Surrogate-model predictions

[surrogate HSE06] zinc-blende GaAs, complex of a single S atom replacing As and Ca at a site normally held by Ga at nearest-neighbour separation: binding energy when E_F lies at mid-gap = 0.82 eV
[ML-predicted HSE06] Si2N2O (space group Cmc21), interstitial Ni with Na occupying one Si site as its nearest neighbour: binding energy (positive if they attract) (Na_Si(-2) + Ni_i(0) → Na_Si–Ni_i(-2)) = 2.57 eV
[estimated r2SCAN] rhombohedral LaAlO3, Zr on interstitial sites with charge +2: activation energy for migration = 1.65 eV
[ML-HSE06] theta-Al2O3 (space group C2/m), C replacing an O atom next to Hf at an Al site: binding energy evaluated at mid-gap = 0.54 eV
[ML-r2SCAN] GeO2 (space group P3121), Mo migration by the interstitial mechanism, α-quartz, charge +2: diffusion barrier = 1.24 eV
[surrogate HSE06] CaF2 (space group Fm-3m), 1NN complex of one Al atom in place of a host Ca atom with the Cd_Ca substitutional defect: reaction energy gain for Al_Ca(+1) + Cd_Ca(-2) → Al_Ca–Cd_Ca(-1) = 1.69 eV
[ML-HSE06] wurtzite AlN, 1NN complex of interstitial O with substitutional Fe on the Al site (remark: shallow levels aren't counted): ε(-2/-3) referenced to the valence band edge = 4.63 eV
[ML-HSE06] silicon, fluorine atom occupying a silicon site next to a carbon interstitial: binding energy for E_F pinned at the valence band's top = 2.44 eV
[ML-estimated HSE06] YOF (space group R-3m), +1 state of interstitially diffusing Br, rhombohedral: migration barrier = 1.26 eV
[ML-HSE06] cubic diamond (C), nearest-neighbour pair of the Ni interstitial and Al at a site normally held by C (remark: shallow levels aren't counted): thermodynamic charge transition level (+1/0) from the valence band = 0.92 eV
[ML-predicted HSE06] zinc-blende AlAs, Mo_Al substitutional defect next to substitutional Mo on the Al site: binding energy when E_F lies at the valence band's top = -0.89 eV
[ML-HSE06] baddeleyite-type hafnium(IV) oxide, vanadium in an interstitial position complexed with a Ba-on-Hf substitution (remark: shallow levels aren't counted): transition level above valence band (-2/-3) = 5.33 eV
[ML-estimated HSE06] SiGe, ordered as zinc blende (the real alloy is random), Cu interstitial and substitutional B on the Si site side by side: stabilization energy of the pair in B_Si(-1) + Cu_i(+1) → B_Si–Cu_i(0) = 0.55 eV
[surrogate HSE06] cubic Y2O3 (space group Ia-3), As on O's site next to Sc on Y's site: binding energy of the -1 complex = 0.55 eV
[ML-estimated HSE06] β-Ga2O3, I-on-O substitution paired with Be occupying one Ga site at nearest-neighbour distance: binding energy (positive if they attract) (between neutral defects) = 4.5 eV
[ML-predicted r2SCAN] SiC (space group F-43m), In migration by the interstitial mechanism, 3C, charge 0: migration barrier = 1.82 eV